Neural-network predictions for materials that may not exist

At the ML-DFT-r2SCAN level, LaSc2Pd in P4/mmm shows a plasma energy ħω_p of 3.87 eV.